These calculated values have been blurred a little, so none is exact.

For reference, the approximate r²SCAN with HSE06 band edges hole barrier for the InP(110)–ZrN interface (remark: this method failed a lab check: a barrier's change between two contacts on one III–V crystal; this method failed a lab check: a barrier's change between two nitrides or other such compounds on Si or Ge) is about 1.18 eV.
Approximate HSE06 (VASP, on a learned potential's structure, coarse mesh) segregation energy per defect for Mo Σ11(113) GB + C (interstitial, site 2): about -2.11 eV.
Density functional theory with approximate HSE06 puts the binding energy (positive if they attract) (Fermi level at the conduction band's bottom) for N(O)–F(O) in α-quartz GeO2 (P3_121) (remark: F_O–N_O(0) has rearranged away from the named sites) at 0.71 eV.
The approximate r²SCAN number for the shift of the band offsets (Si0.5Ge0.5 less Si) of O (interstitial) at the boundary between the Si0.5Ge0.5 layer and the underlying Si(110) (2D concentration of 1.19×10¹⁴ atoms per cm²) (remark: the alloy is an ordered stand-in) is 0.01 eV.
Property: hole barrier from the first layer into the second; system: AlP/GaAs0.5P0.5 on Al0.125Ga0.875P(001); approximate HSE06 + spin-orbit coupling value: about -0.97 eV.
For indium substituted for aluminum or gallium at the interface between Al0.25Ga0.75As and the GaAs(001) substrate (2D concentration of 1.56×10¹⁴ atoms per cm²), the segregation energy (from the interior of GaAs) at the approximate HSE06 level of theory is -0.04 eV.
Based on approximate r²SCAN, the segregation energy (from the interior of Si) for the O interstitial at the interface between the Si layer and the underlying Si0.75Ge0.25(001) (2D concentration of 0.83×10¹⁴ atoms per cm²) (remark: the alloy is an ordered stand-in; a nearly equal site gives another shift) is estimated at -0.13 eV.
With exchange and correlation described by approximate HSE06 + spin-orbit coupling, the electron barrier from the first layer into the second for the interface of In0.6875Ga0.3125As0.5Sb0.5 with In0.25Al0.75As0.3125Sb0.6875, coherently strained to (001)-oriented InAs is about 1.25 eV.
Question: For a tetragonal Ti5Se4(100) contact on tetragonal InGaP2(100) [zincblende (110)] (remark: this method failed a lab check: a barrier's change between two metals on one substrate), what is the hole barrier in approximate r²SCAN+rVV10 with HSE06 band edges? Answer: 1.60 eV.
For Sb in Au at 600 K, we find the approximate r²SCAN free energy of segregation to grain boundaries to be about -0.27 eV.
Approximate r²SCAN with HSE06 band edges puts the hole barrier for Gd5Si3 on Si(001), with segregated As (remark: this method failed its lab check; 4f levels left out) at about 1.36 eV.
For reference, the approximate r²SCAN metastable transition level above valence band (-1/-2) for La(Zr)–Ca(Zr) in monoclinic O2Zr (remark: the host may rearrange around Ca_Zr–La_Zr(-1)) is about 1.07 eV.
Density functional theory with approximate r²SCAN+rVV10 with HSE06 band edges puts the conduction offset (film less substrate) for Fm-3m CaSe(100) on F-43m LiAlSi(100) at 0.30 eV.
The approximate HSE06 prediction for the migration barrier (in all three dimensions) of interstitial molybdenum (Mo(i)) diffusion in fluorite-type CaF2 (Fm-3m, doubly positive) (remark: r2SCAN's barrier changed by -0.50 eV from the smaller supercell to the larger, so it may not be converged in the cell's size; The program warned of excitonic_instability at the lowest form or on the highest hop, so an electronic state may not be the lowest; At the highest saddle the closed shell isn't the lowest electronic state; If the spin changes on the way, to 2 unpaired electrons, the barrier in r2SCAN in the smaller cell could be as low as 3.77 eV; If the spin changes on the way, to 4 unpaired electrons, the barrier in r2SCAN could be as low as 2.74 eV; If the spin changes on the way, to 4 unpaired electrons, the barrier in HSE06 could be as low as 2.74 eV) is 3.6 eV.
For W(Hf)–Lu(Hf) in monoclinic HfO2, we find the approximate PBE0 binding energy (positive if they attract) (Lu_Hf(-1) + W_Hf(-1) → Lu_Hf–W_Hf(-2)) to be about -0.09 eV.
